Learned estimates of DFT results for known or invented materials.

[ML-r²SCAN] Au₂Y₃ [P4/mbm]: reflectance at 650 nm = 65 %
[ML-r2SCAN+rVV10 with HSE06 band edges] cubic NaCl (100)/trigonal GeO₂ (10-10) heterojunction: conduction-band offset (NaCl minus GeO₂) = 2.0 eV
[ML-r²SCAN] ZnPt₅Sc₄ [P4/mmm]: single-crystal elastic constant C33 = 209 GPa
[ML-r2SCAN+rVV10 and r2SCAN] ordered Cd₀.₅Mg₀.₅Te₀.₅S₀.₅ [R3m]: max. energy harvesting FoM = 0.6 GPa